Estimates from a network trained on simulations for materials that may not exist (not first-principles results)

Formula; Symmetry; Case; Functional; Remark; Result
TiGa3 on 4H-SiC(0001); -; -; ML-r2SCAN with HSE06 band edges; this method failed a lab check; electron barrier 1.24 eV
triclinic K₆PbCdSc₄S₁₂; P-1; -; ML-HSE06; -; energy of formation -1.53 eV/atom
Ca3InGa2; P4/mmm; Ca and Ga on each other's sites, charge: 0; ML-r2SCAN; -; energy to exchange two nearby atoms 1.67 eV
bilayer TaMn₂Te₃; -; -; ML-r2SCAN+rVV10; this method failed a lab check; work of separation 0.333 J/m²
Mn6Co5Cr; Immm; -; ML-r2SCAN; -; energy of formation -0.11 eV/atom
bilayer CuTe; -; -; ML-r2SCAN+rVV10; this method failed a lab check; work of separation 0.344 J/m²
hexagonal HfTiPt₆; P6₃/mmc; -; ML-r2SCAN; -; shear modulus 114 GPa
monoclinic CdY₂F₈; Pc; -; ML-r2SCAN+rVV10; -; shear modulus 38.2 GPa
Zr (0001) bonded to In₂O₃ (11−20) (corundum structure); -; -; ML-r2SCAN+rVV10 with HSE06 band edges; -; electron barrier -0.60 eV
UVSiSe4; P21/c; temperature: 300; ML-r2SCAN+rVV10; -; mean lattice thermal conductivity with one isotope of each element at 300 K by the Boltzmann equation in r2SCAN 2.22 W/(m K)
monoclinic CuNiHfO₄; P2/c; -; ML-r2SCAN+U and HSE06; -; static permittivity 13.6
TiCo₃ in contact with 4H-SiC (0001); -; -; ML-r2SCAN with HSE06 band edges; this method failed a lab check; electron barrier 1.37 eV